Estimates for ideal, clean interfaces

Formula	Theory	Remark	Separation work [J m-2]
Pm-3m YAg(100) on P63mc CuI(11-20)	surrogate r2SCAN+rVV10	this method failed a lab check: work of separation	1.82
platinum manganese (001) [P4/mmm]/CZTS(100) [I-4] interface	surrogate r2SCAN+rVV10	this method failed a lab check: work of separation	2.4
tungsten carbide (10-10) [P-6m2]/LaGa2(10-11) [P6/mmm] interface	surrogate r2SCAN+rVV10	-	2.84
BaAg5(10-10) [P6/mmm]/MgAu(110) [Pm-3m] interface	surrogate r2SCAN+rVV10	-	1.62